Calculated results with some random noise added

{"compound": "IGZO (InGaZnO4)", "space_group": "P2/m", "system": "migration of the Ti interstitial, ordered crystalline, q = +4", "method": "approximate hybrid DFT (HSE06)", "remark": "In r2SCAN a form with the displaced host atom further from the guest, or the host further rearranged, lies up to 0.9 eV below the lowest compact form", "migration barrier height along [0 1 0] [eV]": 1.49}